{"compound": "Si0.36Ta0.23Mg0.21Al0.2O0.903N0.602 glass", "method": "ML-HSE06", "remark": "a learned potential made the glass", "predicted band gap including tail states [eV]": 3.66}
{"compound": "34.3Al2O3-42.3MgO-11.7Ta2O5-11.7SiO2 glass (mol%)", "method": "ML-HSE06", "remark": "a learned potential made the glass", "predicted band gap including tail states [eV]": 5.19}